Surrogate-model predictions for real and hypothetical materials (not simulated directly)

AlHf2O3 (Cmmm); ML-r2SCAN; σ_abs/V for a small spherical nanoparticle in water at λ = 400–700 nm: 23.0 μm²/μm³
CaNiIn (P-62m, no. 189); ML-r2SCAN; σ_abs/V for a small spherical nanoparticle in water at λ = 400–700 nm: 22.2 μm²/μm³
Ca2Pt2Ag (C2/c, no. 15); ML-r2SCAN; σ_abs/V for a small spherical nanoparticle in water at λ = 400–700 nm: 19.0 μm²/μm³
Mg2Au8Ge (C2/m, no. 12); ML-r2SCAN; σ_abs/V for a small spherical nanoparticle in water at λ = 400–700 nm: 17.6 μm²/μm³
W2CuSn (P3m1, no. 156); ML-r2SCAN; σ_abs/V for a small spherical nanoparticle in water at λ = 400–700 nm: 10.7 μm²/μm³
CrV2Bi (P42/mmc, no. 131); ML-r2SCAN; σ_abs/V for a small spherical nanoparticle in water at λ = 400–700 nm: 9.9 μm²/μm³
Hf6ScZn (Fmmm, no. 69); ML-r2SCAN; σ_abs/V for a small spherical nanoparticle in water at λ = 400–700 nm: 15.3 μm²/μm³
LaIn3 (P4mm, no. 99); ML-r2SCAN; σ_abs/V for a small spherical nanoparticle in water at λ = 400–700 nm: 15.5 μm²/μm³
Ra3Tc4AsN3 (Pmmn, no. 59); ML-r2SCAN; σ_abs/V for a small spherical nanoparticle in water at λ = 400–700 nm: 15.6 μm²/μm³
Y2MnZr (Fm-3m); ML-r2SCAN; σ_abs/V for a small spherical nanoparticle in water at λ = 400–700 nm: 19.0 μm²/μm³
YNi4P12 (Im-3, no. 204); ML-r2SCAN; σ_abs/V for a small spherical nanoparticle in water at λ = 400–700 nm: 10.5 μm²/μm³
Sr2MgRh4Zn3 (P-4m2); ML-r2SCAN; σ_abs/V for a small spherical nanoparticle in water at λ = 400–700 nm: 20.1 μm²/μm³